Rough figures, taken from calculations and perturbed at random

Q: What does approximate hybrid DFT (HSE06) give for C incorporated on the O sublattice next to Sr incorporated on the Hf sublattice in monoclinic hafnia (No. 14)?
A: The (3-/2-) thermodynamic transition level below the conduction band edge is 2.19 eV.

Q: What does approximate hybrid DFT (HSE06) give for Mg on Si's site next to a vacancy of O in alpha-quartz SiO2 (P3221)?
A: The (1-/0) thermodynamic transition level above the valence band edge is 5.13 eV.

Q: What does approximate hybrid DFT (HSE06) give for a substitutional Bi impurity next to a substitutional Sn impurity in silicon?
A: The binding energy for neutral defects (isolated defects minus complex) is 0.07 eV.

Task: estimate the approximate hybrid DFT (HSE06) result for B incorporated on the Ga sublattice next to Si incorporated on the Ga sublattice in gallium nitride.
Answer: binding energy for (B_{Ga}–Si_{Ga})^1+ from B_{Ga}^0 + Si_{Ga}^1+ (isolated defects minus complex) -0.03 eV

Q: What does approximate hybrid DFT (HSE06) give for F incorporated on the O sublattice next to Hf incorporated on the Al sublattice in α-aluminum oxide?
A: The (1+/2+) thermodynamic transition level above the valence band edge is 6.29 eV.

Q: What does approximate hybrid DFT (HSE06) give for the Al vacancy next to H at an interstitial site in aluminum nitride?
A: The (0/1+) thermodynamic transition level below the conduction band edge is 4.31 eV.

Q: What does approximate hybrid DFT (HSE06) give for Ga on Hf's site next to Sr on Hf's site in HfZrO4 (Pc) (an ordered alloy) (remark: the host may rearrange around Ga_Hf–Sr_Hf(0))?
A: The binding energy for neutral defects (isolated defects minus complex) is 0.83 eV.

Task: estimate the approximate hybrid DFT (HSE06) result for Hf on Zr's site next to a vacancy of O in monoclinic ZrO2 (P21/c) (remark: at or just beyond a band edge in HSE06).
Answer: (2-/1-) thermodynamic transition level above the valence band edge 5.16 eV

Q: What does approximate hybrid DFT (HSE06) give for P incorporated on the Si sublattice next to the Si vacancy in 3C-silicon carbide (No. 216) (remark: P_Si–v_Si can rearrange into a lower defect)?
A: The (1-/0) thermodynamic transition level below the conduction band edge is -0.07 eV.